1. BaGaO6YZr in P2_1: ML-r2SCAN (remark: without LO-TO splitting) highest zone-center phonon frequency 739 cm⁻¹
2. calcium metaborate in Pmna: ML-r2SCAN (remark: without LO-TO splitting) highest zone-center phonon frequency 1389 cm⁻¹
3. RbNbTe3 in Cc: ML-r2SCAN (remark: without LO-TO splitting) highest zone-center phonon frequency 249 cm⁻¹
4. B2InLaO6 in P4_12_12: ML-r²SCAN+U (remark: without LO-TO splitting) highest zone-center phonon frequency 1292 cm⁻¹
5. AgCaLaSeTe2 in C2/m: ML-r²SCAN+rVV10 (remark: without LO-TO splitting) highest zone-center phonon frequency 180 cm⁻¹
6. CdIn2S2Se2 in P1: ML-r²SCAN+rVV10 (remark: without LO-TO splitting) highest zone-center phonon frequency 309 cm⁻¹
7. KRbGeCl6 in Fd-3m: ML-r²SCAN+rVV10 (remark: without LO-TO splitting) highest zone-center phonon frequency 331 cm⁻¹
8. Li2S25Zr12 in P1: ML-HSE06 (remark: without LO-TO splitting) highest zone-center phonon frequency 406 cm⁻¹
9. CaO6SnTi2 in Pmm2: ML-r2SCAN (remark: without LO-TO splitting) highest zone-center phonon frequency 804 cm⁻¹
10. ordered Mg0.25Zn0.75S in R3c: ML-r2SCAN (remark: without LO-TO splitting) highest zone-center phonon frequency 383 cm⁻¹
11. EuF5Mg in Cc: ML-r2SCAN (remark: without LO-TO splitting) highest zone-center phonon frequency 558 cm⁻¹
12. La3Bi2Ga3O12 in Ia-3d: ML-r2SCAN (remark: without LO-TO splitting) highest zone-center phonon frequency 664 cm⁻¹